Surrogate-model predictions

hexagonal GaN, (Nb_Ga + Nb_Ga) complex by ML-estimated HSE06 (remark: shallow levels aren't counted) => transition level above valence band (+3/+2) 1.26 eV
cuprite Cu2O, (Hf_Cu + Cl_O) complex by surrogate HSE06 (remark: shallow levels aren't counted) => transition level above valence band (+2/0) 0.56 eV
alpha-quartz SiO2 [P3_221], (Ge_Si + Cd_Si) complex by estimated HSE06 (remark: shallow levels aren't counted) => transition level above valence band (0/-1) 1.86 eV
α-quartz GeO2, (Be_i + Y_Ge) complex by ML-HSE06 (remark: shallow levels aren't counted) => transition level above valence band (+2/+1) 0.54 eV
ceria (CeO2), (Li_i + Re_Ce) complex by ML-estimated HSE06 (remark: shallow levels aren't counted) => transition level above valence band (0/-1) 3.1 eV
cubic CaF2, (N_i + Co_i) complex by ML-HSE06 (remark: shallow levels aren't counted) => transition level above valence band (+3/+2) 2.37 eV
ordered Hf0.5Zr0.5O2 [Pc], (O_i + Ag_Zr) complex, alloy in an ordered configuration by estimated HSE06 (remark: shallow levels aren't counted) => transition level above valence band (0/-1) 1.16 eV
hexagonal La2O3, (Cu_i + C_O) complex by ML-estimated HSE06 (remark: shallow levels aren't counted) => transition level above valence band (+5/+3) 2.74 eV